Surrogate-model predictions for real and hypothetical materials (not first-principles results).

Q: What does ML-r2SCAN+rVV10 with HSE06 band edges give for CuZn(110) on LaOCl(001) (matlockite structure)?
A: The φ_Bn is 2.13 eV.

Q: What does ML-r2SCAN+rVV10 with HSE06 band edges give for the calcite-structured CaCO3 (10−14)–Ni (111) interface?
A: The φ_Bn is 3.71 eV.

Q: What does ML-r2SCAN+rVV10 with HSE06 band edges give for the X1 oxyorthosilicate-structured La2SiO5 (100)–Pb (111) interface?
A: The φ_Bn is 2.72 eV.

Task: estimate the ML-r2SCAN+rVV10 with HSE06 band edges result for Au(001) on LaScO3(010) (orthorhombic perovskite structure).
Answer: φ_Bn 3.88 eV